These calculated values have been blurred a little, so none is exact

approximate DFT (r2SCAN) run on zinc telluride, Ca diffusing interstitially, charge state +2 finished: energy barrier for three-dimensional migration = 1.62 eV
approximate hybrid DFT (HSE06) run on corundum alumina, H diffusing interstitially, charge state -1 finished: energy barrier for three-dimensional migration = 1.35 eV